A fitted model's guesses (not simulated directly):

With ML-r2SCAN, we obtain for Pt3La on amorphous SiO2 (remark: a learned potential made the glass) a work of separation with slabs frozen at the interface geometry of 1.2 J/m2. Calculations on the crystalline Ti3Hf/amorphous SiO2 interface with ML-r2SCAN (remark: a learned potential made the glass) yield a work of separation with slabs frozen at the interface geometry of 3.6 J/m2.